ML-HSE predicts that a H<sub>i</sub> center in RhSnS (space group P2<sub>1</sub>/c) (remark: further charges may be stable) has a donor level (1+/0) above E<sub>v</sub> of 0.4 eV.
ML-r²SCAN with HSE06 band edges predicts that an O<sub>i</sub> center in Pb<sub>2</sub>ZrMoO<sub>6</sub> (space group Cmm2) (remark: further charges may be stable) has a donor level (1+/0) above E<sub>v</sub> of 0.5 eV.